Machine-learning estimates, not calculations

At the ML-HSE06 level, an extra Co atom between lattice sites in the first coordination shell of the Y-on-Hf substitution in monoclinic HfO2 (space group P21/c) (remark: shallow levels aren't counted) shows a thermodynamic charge transition level (+1/0) from the valence band of 3.03 eV.
According to ML-estimated HSE06, the Cl_Si-F_i pair in 4H-SiC (space group P63mc) (remark: shallow levels aren't counted) has a 0/-1 thermodynamic level (from VBM) of 2.66 eV.